Machine-learning estimates, not calculations

Ir(001)/TaC(001) stack; ML-estimated r2SCAN+rVV10 (remark: this method has passed no lab check, and failed one on pairs that react); work of separation 4.16 J/m²
AlSb(110)/YCrO3(001) interface; ML-estimated r2SCAN+rVV10; work of separation 1.33 J/m²
Pm-3m KTaO3(110) on F-43m InP(110); ML-estimated r2SCAN+rVV10; work of separation 1.08 J/m²
Ho(0001)/BP(110) interface; ML-estimated r2SCAN+rVV10 (remark: this method failed a lab check: work of separation); work of separation 3.11 J/m²
P-6m2 WC(10-10) on Pnma GeS(100); ML-estimated r2SCAN+rVV10 (remark: this method failed a lab check: work of separation); work of separation 0.82 J/m²
YOF(01-12)/YF3(101) interface; ML-estimated r2SCAN+rVV10; work of separation 1.2 J/m²
Fm-3m SrF2(110) on R-3m NaLuS2(10-14); ML-estimated r2SCAN+rVV10; work of separation 0.86 J/m²
Fm-3m TiC(100) on Cmcm NiB(010); ML-estimated r2SCAN+rVV10; work of separation 3.53 J/m²
BaZnO2(01-12)/PbZrO3(001) interface; ML-estimated r2SCAN+rVV10; work of separation 1.76 J/m²
BaMoO3(111)/AlInP2(100) [zincblende (110)] interface; ML-estimated r2SCAN+rVV10 (remark: this method failed a lab check: work of separation); work of separation 1.86 J/m²
TaNi3(010)/RbHoSe2(10-14) interface; ML-estimated r2SCAN+rVV10 (remark: this method failed a lab check: work of separation); work of separation 1.79 J/m²
LaMg(110)/Cs2PtC2(10-10) interface; ML-estimated r2SCAN+rVV10 (remark: this method failed a lab check: work of separation); work of separation 0.27 J/m²
Mo(111)/TaB(010) interface; ML-estimated r2SCAN+rVV10; work of separation 5.44 J/m²
YPt2(100)/ZnGeN2(010) interface; ML-estimated r2SCAN+rVV10 (remark: this method failed a lab check: work of separation); work of separation 2.73 J/m²
Pm-3m CoAl(100) on Fm-3m SrF2(111); ML-estimated r2SCAN+rVV10 (remark: this method failed a lab check: work of separation); work of separation 0.91 J/m²
Pt(111) on WSi2(001) (molybdenum disilicide structure); ML-estimated r2SCAN+rVV10 (remark: this method has passed no lab check, and failed one on pairs that react); work of separation 4.87 J/m²
KI(100)/TmOI(001) interface; ML-estimated r2SCAN+rVV10; work of separation 0.17 J/m²
Ti3AlC(100)/Ba4As2O(001) interface; ML-estimated r2SCAN+rVV10 (remark: this method failed a lab check: work of separation); work of separation 1.22 J/m²
Ti(0001)/MoSi2(110) stack; ML-estimated r2SCAN+rVV10 (remark: this method has passed no lab check, and failed one on pairs that react); work of separation 4.61 J/m²
OsP2(101)/SrS2(001) interface; ML-estimated r2SCAN+rVV10; work of separation 2.08 J/m²
Cu(110)/Nb3B2(100) interface; ML-estimated r2SCAN+rVV10; work of separation 3.75 J/m²
YZn(100)/Ge(111) interface; ML-estimated r2SCAN+rVV10 (remark: this method failed a lab check: work of separation); work of separation 2.83 J/m²
P4/mcc NbTe4(110) on I-4 BAsO4(100); ML-estimated r2SCAN+rVV10 (remark: this method failed a lab check: work of separation); work of separation 0.25 J/m²
Ta(110)/YVO4(110) stack; ML-estimated r2SCAN+rVV10 (remark: this method failed a lab check: a work of adhesion's change between two substrates); work of separation 2.09 J/m²
I-42d AgGaTe2(101) on F-43m YPtSb(110); ML-estimated r2SCAN+rVV10; work of separation 1.14 J/m²
YB4(001)/Ta3Al2C(100) interface; ML-estimated r2SCAN+rVV10; work of separation 4.34 J/m²
YbHg(110)/Rb2TeCl6(110) interface; ML-estimated r2SCAN+rVV10 (remark: this method failed a lab check: work of separation); work of separation 1.75 J/m²
Mo2N(001)/CdSiAs2(101) interface; ML-estimated r2SCAN+rVV10 (remark: this method failed a lab check: work of separation); work of separation 1.49 J/m²
Cu(110)/Tl(10-11) interface; ML-estimated r2SCAN+rVV10; work of separation 1.85 J/m²
Y2C(0001)/KPrS2(10-14) interface; ML-estimated r2SCAN+rVV10 (remark: this method failed a lab check: work of separation); work of separation 0.96 J/m²
Pm-3m SrTl(100) on Cc Cu2SiS3(010); ML-estimated r2SCAN+rVV10 (remark: this method failed a lab check: work of separation); work of separation 1.77 J/m²
Ru(10-11)/Li3N(10-10) interface; ML-estimated r2SCAN+rVV10 (remark: this method failed a lab check: work of separation); work of separation 1.97 J/m²